Estimates, from a fitted model

Properties of Al7 Ru3
ML-estimated temperature of fusion: 2800 K
Properties of CsErO2
ML-estimated band gap: 4.79 eV
Properties of Ba5 Cd1 O6
ML-estimated compression modulus: 80 GPa
Properties of B7 In1 Sb8
ML-estimated band gap: 0.92 eV